ML estimates (not calculations)

formula & space group & case & functional & remark & defect formation energy E^f for a mid-gap Fermi level [eV] \\
\hline
InSe & C2/m & Br-on-Se substitution, in the growth environment that most promotes this defect & ML-r²SCAN+rVV10 with HSE06 band edges & further charges may be stable & 0.3 \\